Machine-learning estimates, not calculations

ML-estimated r²SCAN+rVV10 predicts that Hf<sub>2</sub>S(0001) [P6<sub>3</sub>/mmc] on top of Ti<sub>5</sub>Al<sub>2</sub>C<sub>3</sub>(0001) [R-3m] has a work per unit area to separate the interface into two free surfaces of 3.67 J/m^2.
ML-estimated r²SCAN+rVV10 gives Fm-3m Co(100) on F-43m HfPdSn(110) (remark: this method failed a lab check: work of separation) a work per unit area to separate the interface into two free surfaces of 3.73 J/m^2.
ML-estimated r²SCAN+rVV10 predicts that Fm-3m ZrC(100) on Pnma NiSi(011) has a work per unit area to separate the interface into two free surfaces of 2.73 J/m^2.
ML-estimated r²SCAN+rVV10 gives CoAl(110) on LaInO3(001) (orthorhombic perovskite structure) (remark: this method failed a lab check: a work of adhesion's change between two substrates) a reversible work per unit area to separate the interface into two free surfaces of 2.29 J/m^2.
ML-estimated r²SCAN+rVV10 gives Fe(110) on Mg-ended KMgF3(001) (cubic perovskite structure) (remark: this method failed a lab check: a work of adhesion's change between two substrates) a reversible work per unit area to separate the interface into two free surfaces of 0.59 J/m^2.
ML-estimated r²SCAN+rVV10 gives ZrRh<sub>3</sub>(100) [Pm-3m] on top of CoSi<sub>2</sub>(111) [Fm-3m] a work per unit area to separate the interface into two free surfaces of 4.53 J/m^2.
ML-estimated r²SCAN+rVV10 predicts that Nb<sub>5</sub>Ge<sub>3</sub>(110) [I4/mcm] on top of YH<sub>2</sub>(111) [Fm-3m] has a work per unit area to separate the interface into two free surfaces of 2.09 J/m^2.
ML-estimated r²SCAN+rVV10 predicts that KBr(100) [Fm-3m] on top of RbH(100) [Fm-3m] has a work per unit area to separate the interface into two free surfaces of 0.18 J/m^2.